Estimates, from a fitted model

For each compound: ML-estimated enthalpy of formation [eV/atom]; ML-estimated Young modulus [GPa]
Ca2Ce4Fe3N8: -1.33 178
BaPdO3: -1.72 81
K3La2FeF11: -3.60 58
CoOs: 0.05 399
Mg4ZrN4: -1.21 210
Sr3Ge5: -0.56 69
Cs3HgI5: -1.33 11.6
CuAs2: -0.07 105
CeOs2: -0.26 138
Ag3Se2: -0.11 37.6
Co5Rh3: -0.01 250
NaTbGaH7: -0.27 60
K3Pb: -0.19 11.1
HoCr3 (Pm-3n): 0.05 134
LaCrNiO4: -2.62 192
RbPrF4: -3.96 64
SmCrTe3 (Pnma): -1.00 70
TbBrO: -3.27 70
CaSeS4: -0.80 39.1
Nd0.2Sm0.8Br3: -2.23 33.0
MnAs2: -0.27 129
FePb3: 0.15 52
CeSmO3: -3.81 157
Dy5Mn3: -0.08 59